Rough figures, taken from calculations and perturbed at random.

Q: What is the approximate HSE06 with spin–orbit coupling E_seg relative to the bulk for silicon contacted by amorphous Ti0.50Si0.50 (sample 7) with In in place of Si at site 3 of plane 3 (4 neighboring Si atoms)? A: about -1.1 eV.
Next is Hf on Si's site next to interstitial O in beta-Si3N4 (P63/m) (remark: the host may rearrange around O_i(-2)), where approximate HSE06 hybrid DFT puts the complex binding energy for EF = Ev + Eg/2 (isolated defects minus complex) at about 1.40 eV.
For monolayer PtTeS stacked on monolayer WSeTe (remark: unreliable, as it has next to no gap; this method failed a lab check: barrier for holes), the VBO (WSeTe − PtTeS) at the approximate r2SCAN+rVV10 with HSE06 band edges level of theory is 1.05 eV.
The complex binding energy for Ge_Al[+] + Mg_Al[0] ⇌ (Ge_Al–Mg_Al)[+] (isolated defects minus complex) that approximate PBE0 assigns to the magnesium-germanium pair (Mg_Al–Ge_Al) in α-Al2O3 (R-3c) is about -0.1 eV.
For O on N's site next to interstitial N in wurtzite GaN (P63mc), we find the approximate HSE06 hybrid DFT complex binding energy for neutral defects (isolated defects minus complex) to be 1.44 eV.
Approximate HSE06 hybrid DFT | O on N's site next to O on N's site in wurtzite AlN (P63mc) | complex binding energy for neutral defects (isolated defects minus complex) | about 1.17 eV
[approximate HSE06 hybrid DFT] The complex binding energy for neutral defects (isolated defects minus complex) for the tellurium-nitrogen pair (Te_As–N_As) in GaAs is -0.06 eV.
In approximate r2SCAN+rVV10 with HSE06 band edges, the VBO (MgAl2S4 − phosphorene) associated with phosphorene on MgAl2S4 (remark: this method failed a lab check: barrier for holes) is about -0.45 eV.
The approximate HSE06 hybrid DFT functional places the complex binding energy for neutral defects (isolated defects minus complex) for the fluorine-aluminum pair (F_O–Al_Zn) in ZnO at about -0.99 eV.
When VSe2/ML h-BN is treated with approximate r2SCAN+rVV10, the work per unit area to rigidly separate the interface is about 0.7 J m⁻².
The approximate r2SCAN meta-GGA result for the energy of the lowest-lying structure found with net charge -2 and pair distance 4.57 Å, referenced to the closest pair of the vacancy-sulfur pair (V_Zn–S_O) in ZnO (remark: S_O–v_Zn can rearrange into a lower defect) is about 0.82 eV.
Our approximate HSE06 with spin–orbit coupling estimate of the electron barrier height shift for As for Si in the film (site 6, with 7 Ti and 2 Si as neighbours) at a contact of amorphous Ti0.50Si0.50 on Si, wide sample 3 is about 0.00 eV.
The approximate dielectric-dependent hybrid with spin–orbit coupling CBO (β-Ga2O3 − β-Al0.25Ga1.75O3) for the β-Ga1.75Al0.25O3/β-Ga2O3 interface on a (−201) β-In0.25Ga1.75O3 substrate is -0.3 eV.
The approximate r2SCAN with HSE06 band edges functional places the hole Schottky barrier for La5Si3 on Si(001), with segregated Be (remark: this method failed its lab check) at 0.68 eV.
Approximate r2SCAN meta-GGA puts the energy change on moving the impurity from the main interface site to a substitutional site in the third atomic layer of Si for substitutional B on Ge or Si sites at the Ge/Si(111) interface (1.95×10¹⁴ atoms/cm²) at 0.34 eV.
The CBO (Ag3PS4 − CaMoO4) that approximate r2SCAN+rVV10 with HSE06 band edges assigns to an orthorhombic Ag3PS4(010)/tetragonal CaMoO4(112) stack is -0.24 eV.
The hole Schottky barrier obtained with approximate r2SCAN+rVV10 with HSE06 band edges for the cubic YSb(100)/rhombohedral RbNdS2(10-14) contact (remark: this method failed a lab check: a barrier's change between two metals on one substrate; 4f levels left out) is about 3.16 eV.
As for vacancy-mediated vanadium diffusion on the cobalt sublattice in hcp Co, the migration barrier for 3D percolation with approximate r2SCAN meta-GGA comes out at about 1.33 eV.
